According to ML-DFT (r2SCAN), BaLaAg2 (P4/mmm) has a Drude plasma frequency of 4.04 eV.